Machine-learning estimates, not calculations

[ML-r2SCAN+rVV10] Ca(111) on top of LaScO3(010) (orthorhombic perovskite type) (remark: this method failed a lab check: a work of adhesion's change between two substrates): interfacial work of separation = 1.82 J/m^2
[ML-r2SCAN+rVV10] Fm-3m NdSb(100) on Pm-3m TbMg(111): interfacial work of separation = 1.3 J/m^2
[ML-r2SCAN+rVV10] Cmce KO(110) on Pa-3 PtP2(110): interfacial work of separation = 0.9 J/m^2
[ML-r2SCAN+rVV10] C2/c SnNb2O6(100) on R-3 CaPtF6(01-12): interfacial work of separation = 0.25 J/m^2
[ML-r2SCAN+rVV10] Pnma IrSi(101) on P63/mmc WSe2(0001) (remark: this method failed a lab check: work of separation): interfacial work of separation = 0.45 J/m^2
[ML-r2SCAN+rVV10] P-31m Ta2N(10-10) on Pm-3n W(100): interfacial work of separation = 6.05 J/m^2
[ML-r2SCAN+rVV10] P4/mmm MnPd(110) on P21/m HfSe3(001) (remark: this method failed a lab check: work of separation): interfacial work of separation = 1.35 J/m^2
[ML-r2SCAN+rVV10] P213 CoSi(110) on P63/mmc Hf2S(0001): interfacial work of separation = 4.05 J/m^2